A machine-learned model estimated all of the following values to approximate the stated functional; they are not calculations or measurements. Some random noise has been added.

For reference, the ML-predicted r2SCAN segregation energy for Zn on a host lattice site at the interface of Si(001) with an overlayer of V3Ge (relaxed from COD 1538974) (remark: an idealized interface) is about -1.62 eV.
The ML-predicted r2SCAN number for the interfacial segregation energy of an extra Pd atom between lattice sites in the interfacial region of ErGa3 (relaxed from COD 1525486)/Ge(001) (remark: an idealized interface) is about -3.0 eV.
Going by ML-predicted HSE06, the trap binding energy (last interstitial only, all species neutral, positive if trapped) for one Fe atom in an interstitial position attached to a vacancy with three As on neighbouring lattice sites in Si (Fd-3m) should be 2.9 eV.
For the interfacial segregation energy of Al at a site normally held by Si at the interface that SiGe(110) forms with Zr2Si (remark: an idealized interface), ML-predicted r2SCAN yields about -1.1 eV.
We report the ML-predicted r2SCAN relaxed separation work for C49-type TiSi2(001) covered first with 5.6e14 Cr atoms per square centimetre and then with Zn(0001) (remark: not checked against measurements) as 2.24 J/m2.
Within ML-predicted r2SCAN+rVV10, the impurity-modified work of separation for B-ended Mo2B(001) (CuAl2 structure) covered first with 0.27 ML of Al and then with Cd(0001) (remark: this method has passed no lab check, and failed one on pairs that react) comes to 1.9 J/m².
According to ML-predicted r2SCAN+rVV10, the work of separation (relaxed separated slabs minus the joined interface, per unit area, with the impurity on its preferred side) for the Nb(110)/Nb2O5(111) (B-type pentoxide structure) boundary decorated with an amount of Cl equivalent to 0.54 ML (remark: this method failed a lab check: a work of adhesion's change between two substrates) equals about 0.5 J/m2.
The ML-predicted HSE06 neutral-pair binding energy (positive when the pair is more stable than its separate neutral parts) for one Sc atom in an interstitial position directly beside the Li_i defect in diamond is about 3.4 eV.
Note on rock salt-type TiN(001) coated with Mg(0001), with 1.22 ML of Cl at the boundary (remark: this method has passed no lab check, and failed one on pairs that react): work of separation after relaxation with ML-predicted r2SCAN+rVV10 is about 0.6 J/m2.
The ML-predicted HSE06 number for the neutral-pair binding energy (positive when the pair is more stable than its separate neutral parts) of the F_O substitutional defect paired with one Pt atom in place of a host Al atom at nearest-neighbour distance in Al2O3 (R-3c) is 1.16 eV.
In ML-predicted HSE06, the neutral complex binding energy associated with the nearest-neighbour pair of Mn at an interstitial site and the Sb-on-Se substitution in zinc-blende ZnSe is 2.53 eV.
Estimated binding energy (energy released when two neutral defects form a neutral pair) for the 1NN complex of Re occupying one Sn site with Ge at a site normally held by Sn in SnO2 (ML-predicted HSE06): 0.21 eV.
Method: ML-predicted HSE06; property: binding energy (drop in energy from two distant neutral defects to one neutral pair); structure: Si occupying one W site next to an added H atom on top of the layer in monolayer WSe2; value: 1.67 eV.
The ML-predicted r2SCAN+rVV10 data give the interfacial work of separation for the CuAu(101)/Ta2Si(112) (CuAl2 structure) boundary decorated with a sheet density of 1.2e15 F atoms per cm² (remark: this method has passed no lab check, and failed one on pairs that react) as about 0.47 J/m².
Note that the ML-predicted HSE06 pair binding energy for the 1NN complex of Pd at an interstitial site with Hf on the Al sublattice in Al2O3 (C2/m) (remark: all defects neutral) is about 1.2 eV.
